ML-r2SCAN+rVV10 gives the (10-10) face of rhombohedral Mg5Pd3 (space group No. 166) a work function Φ of 3.75 eV.

ML-r2SCAN predicts that the (110) face of tetragonal Ni6SnSe2 (space group No. 107) has a work function Φ of 4.63 eV.

ML-r2SCAN gives the (0001) face of hexagonal OsRh3 (space group No. 194) a work function Φ of 5.26 eV.

ML-r2SCAN+rVV10 predicts that the (20-1) face of monoclinic Sr8PtO2 (space group No. 12) has a work function Φ of 2.82 eV.